The following values are all machine-learning estimates of the named functional's results, rather than calculations or measurements. Some random noise has been added.

According to ML-predicted r2SCAN, the interfacial dopant segregation energy for substitutional As on the Si site at the buried interface of aluminum-covered SiGe(001) (remark: an idealized interface) equals -0.6 eV.
The value we adopt for the ML-predicted r2SCAN segregation energy (energy change on moving the dopant from inside the semiconductor to its most stable interface site) of a single Cr interstitial at the plane of contact between Pt3Sn and silicon(001) (remark: an idealized interface) is -1.4 eV.
The ML-predicted r2SCAN result for the minimum segregation energy (interface minus semiconductor interior, at the most favourable site) of one Be atom in place of a host Si atom at an interface site in the titanium aluminide/silicon(111) stack (remark: an idealized interface) is -1.5 eV.
Going by ML-predicted r2SCAN, the best-site segregation energy for one Al atom in an interstitial position in the interfacial region of ditantalum silicide/silicon(001) (remark: an idealized interface) should be about -1.90 eV.
The interfacial dopant segregation energy obtained with ML-predicted r2SCAN for Cr at an interstitial site at the plane of contact between triiron silicide and silicon(111) (remark: an idealized interface) is -2.9 eV.
When an extra W atom between lattice sites at the junction of thallium and silicon(001) (remark: an idealized interface) is treated with ML-predicted r2SCAN, the interfacial segregation energy (energy at the preferred interface site, taking the semiconductor interior as zero) is -1.0 eV.
Applied to a single Na interstitial at the interface of germanium(001) with an overlayer of Mo3Ge (remark: an idealized interface), ML-predicted r2SCAN gives the segregation energy (negative when the best interface site is more stable than a site inside the semiconductor) as -2.0 eV.
Based on ML-predicted r2SCAN, the dopant segregation energy for the HfGe/silicon(111) heterointerface hosting an extra Ni atom between lattice sites (remark: an idealized interface) is estimated at -2.0 eV.
For the a-Dy2O3/SiGe(001) interface with one Pd atom in an interstitial position (remark: an idealized interface; a learned potential made the glass), the segregation energy (energy change on moving the dopant from inside the semiconductor to its most stable interface site) expected from ML-predicted r2SCAN is about -0.8 eV.
